Estimates from a network trained on simulations for real and hypothetical materials:

ML-r²SCAN+U run on Sc6Zn3FeP2O19 in P-1 finished: phonon cut-off frequency ν_max = 1003 cm-1
ML-r²SCAN+rVV10 run on P6Sb2Sr5 in C2/m finished: phonon cut-off frequency ν_max = 394 cm-1
ML-r²SCAN run on AsClO4Sr2 in Pbcm finished: phonon cut-off frequency ν_max = 893 cm-1
ML-r²SCAN run on AgHfSe4Sn in Pm finished: phonon cut-off frequency ν_max = 231 cm-1
ML-r²SCAN run on Ca3Rh4 in R-3 finished: phonon cut-off frequency ν_max = 238 cm-1
ML-r²SCAN run on N10Ta14Ti2Zr in P-31m finished: phonon cut-off frequency ν_max = 646 cm-1
ML-r²SCAN run on Au2S4SnSr in I222 finished: phonon cut-off frequency ν_max = 354 cm-1
ML-r²SCAN+rVV10 run on As2Cu2Rb2S10Sr3 in C2/m finished: phonon cut-off frequency ν_max = 435 cm-1
ML-r²SCAN+U run on BaLa2CoO5 in Immm finished: phonon cut-off frequency ν_max = 720 cm-1
ML-r²SCAN run on Mo2NaO8Tm in P2_1/m finished: phonon cut-off frequency ν_max = 993 cm-1
ML-r²SCAN+U run on Co2MnO3 in P-1 finished: phonon cut-off frequency ν_max = 583 cm-1
ML-r²SCAN+rVV10 run on AgO7SnY3 in P6_3 finished: phonon cut-off frequency ν_max = 705 cm-1
ML-r²SCAN+U run on Lu2NiO6Pt in P2_1/c finished: phonon cut-off frequency ν_max = 674 cm-1
ML-r²SCAN+U run on CsRbTiF6 in P21 finished: phonon cut-off frequency ν_max = 671 cm-1
ML-r²SCAN run on Y2Sc2GeN3 in P63/mmc finished: phonon cut-off frequency ν_max = 577 cm-1
ML-r²SCAN run on ullmannite-type PdSbSe finished: phonon cut-off frequency ν_max = 198 cm-1